{"compound": "Rb2CuSi2C2O10", "space_group": "R-3m, No. 166", "method": "ML-r2SCAN", "hole mass [m_e]": 4.1}
{"compound": "NaSrBeSb", "space_group": "C2/m", "method": "ML-r2SCAN+rVV10", "hole mass [m_e]": 0.64}